We used a machine-learned model to estimate what the named method would give for every value below; these are not calculations or measurements. Some random noise has been added.

In this work, the binding energy (positive if they attract) (between neutral defects) for a defect pair of Zn-site Ge and Te-site Bi in TeZn (F-43m) at the ML-predicted HSE06 hybrid DFT level is about 2.5 eV.
Note that the ML-predicted HSE06 hybrid DFT binding energy for neutral pair from neutral constituents (energy released on pairing) for interstitial Ag next to interstitial Sc in wurtzite AlN (P63mc) is 1.2 eV.
ML-predicted r2SCAN+rVV10 relaxed separation energy per unit area for copper(001) bonded to pseudobrookite-structured tantalum(V) nitride (110) with 9.8 S atoms per square nanometre in between (remark: this method failed its lab check): about 0.7 J/m^2.
For a system consisting of Cr on Si's site next to Hf on Si's site in zinc-blende SiGe (F-43m, an ordered alloy), the ML-predicted HSE06 hybrid DFT binding energy (positive if they attract) (between neutral defects) is 0.5 eV.
The association energy (energy released on pairing) for neutral defects that ML-predicted HSE06 hybrid DFT assigns to Al on B's site next to Cl on As's site in cubic BAs (F-43m) is about 1.4 eV.
For Cu3Au(111) on titanium dioxide (110) (rutile type) with 9.4e14 atoms/cm² of S trapped beneath the film (remark: not checked against measurements), the relaxed separation energy per unit area expected from ML-predicted r2SCAN meta-GGA is 0.1 J/m^2.
[ML-predicted HSE06 hybrid DFT] The binding energy (positive if they attract) (between neutral defects) for a complex of P replacing O and Br replacing O (PO–BrO) in monoclinic HfO₂ (P2₁/c, monoclinic) is about 3.5 eV.
At the ML-predicted r2SCAN meta-GGA level, the dopant segregation energy (best interface site relative to the semiconductor interior, negative if the interface is preferred) for a substitutional S atom at the plane of contact between Lu0.8Nb0.2O1.7 and germanium(001) (remark: an idealized interface; a learned potential made the glass) is -0.77 eV.
For a complex of an interstitial vanadium atom and a N atom occupying a F lattice site in fluorite CaF₂, the ML-predicted HSE06 hybrid DFT binding energy Eb for neutral pair from neutral constituents (> 0 is attractive) is 7.7 eV.
According to ML-predicted r2SCAN meta-GGA, the work of separation for the indium(101)/Al-terminated γ-LiAlO2-structured lithium aluminate (101) interface after the addition of Cl at 1.11 monolayer coverage (remark: not checked against measurements) equals about 1.2 J/m^2.
Here the Eb (neutral pair from neutral constituents, energy released on pairing) for the tungsten–zirconium complex (W_B–Zr_B) in zinc-blende BN is given by ML-predicted HSE06 hybrid DFT as 0.1 eV.
If you need the segregation energy (energy change on moving the dopant from inside the semiconductor to its most stable interface site) for a single Cl interstitial at the bismuth/SiGe(001) interface (remark: an idealized interface), ML-predicted r2SCAN meta-GGA gives -2.88 eV.
The predicted pair binding energy (energy cost of separating the pair) for neutral defects for the Co_i–Bi_Cd pair in cubic CdTe, using ML-predicted HSE06 hybrid DFT, is about 1.2 eV.
